SrZrZn2Ga2 [P-3m1, no. 164]
functional: ML-r²SCAN
R(450 nm): 46 %

CaAg2Zn9 [Amm2, no. 38]
functional: ML-r²SCAN
R(450 nm): 71 %

Ba2Ag2In [Immm, no. 71]
functional: ML-r²SCAN
R(450 nm): 49 %

Ta6Nb3AlInIr4 [F-43m, no. 216]
functional: ML-r²SCAN
R(450 nm): 57 %